ML estimates for real and hypothetical materials:

With ML-r2SCAN+rVV10, we obtain for Tl₂HgReCl₈ [P-1, No. 2] a hole eff. mass of 4.8 m_0.